Estimates from a network trained on simulations for known or invented materials.

Compound & Symmetry & Case & Theory & Remark & Result \\
\hline
GdPS4 & #142 & (103)-oriented surface & ML-DFT-r2SCAN & - & ionization energy 6.4 eV \\
orthorhombic perovskite-type LaGaO3(120) with a Mo(110) overlayer & - & - & ML-r²SCAN+rVV10 with HSE06 band edges & - & Schottky barrier Φ_n 1.9 eV \\
CsCl-type ErMg(111)/cubic SrZrO3(100) interface, fit 4 & - & - & ML-r²SCAN+rVV10 & this method failed a lab check & ideal work of separation 2.1 J/m^2 \\
GeBN2Cl & #4 & (100)-oriented surface & ML-DFT-r2SCAN & - & surface energy 0.2 J/m^2 \\